Surrogate-model predictions

Co2Si(001) covered by Sm(0001) by ML-r2SCAN+rVV10 => work of separation (WoS) 3.7 J m⁻²
GaSb(111)A covered by MnGa(001) by ML-r2SCAN+rVV10 (remark: this method failed a lab check: work of separation) => work of separation (WoS) 2.3 J m⁻²